To the reader: each result here is what a machine-learned model estimates the named functional would give, not a calculation or measurement. Some random noise has been added.

Method: ML-predicted HSE06; property: E_bind (isolated defects minus complex) for neutral pair from neutral constituents; structure: the Se_O-Fe_Be complex in wurtzite BeO; value: 0.93 eV.
Within ML-predicted r2SCAN, the segregation energy (energy change on moving the dopant from inside the semiconductor to its most stable interface site) for the YNi/Si(100) heterointerface hosting an interstitial zinc atom (remark: an idealized interface) comes to -2.0 eV.
In the case of a pair made of W on the Si site and a Li interstitial defect in 3C-silicon carbide, the binding energy of the complex (neutral pair from neutral constituents, positive means attraction) from ML-predicted HSE06 is 1.9 eV.
Based on ML-predicted r2SCAN+rVV10, the work of separation for Cr(110) on VC(001) (rock salt structure) with sulfur at an areal density of 9.1 nm^-2 where the two meet (remark: this method has passed no lab check, and failed one on pairs that react) is estimated at 0.40 J/m^2.
Our ML-predicted HSE06 estimate of the E_b (> 0 is attractive) for neutral pair from neutral constituents for a complex of strontium substituting for silicon and gold substituting for germanium in zincblende SiGe (an ordered alloy) is 1.7 eV.
For selenium on a host lattice site at the interface that Ge(100) forms with ErSi (remark: an idealized interface), the solute segregation energy (energy with the dopant at its preferred interface site less that with it in the semiconductor) expected from ML-predicted r2SCAN is -2.8 eV.
In this work, the binding energy of the complex (isolated defects minus complex) for neutral pair from neutral constituents for the complex formed by oxygen at a substitutional site and oxygen at a substitutional site in Ge at the ML-predicted HSE06 level is 1.3 eV.
Based on ML-predicted HSE06, the binding energy (positive if they attract) (between neutral defects) for Ta at an interstitial site neighboring La at the Mo position in 2H-MoS2 is estimated at 1.9 eV.
The ML-predicted r2SCAN number for the dopant segregation energy of an interstitial silver atom at the interface between HfGa3 and Si(110) (remark: an idealized interface) is about -1.80 eV.
The interfacial segregation energy obtained with ML-predicted r2SCAN for chromium at an interstitial site at the interface that SiGe(100) forms with Ti5Si3 (remark: an idealized interface) is -3.57 eV.
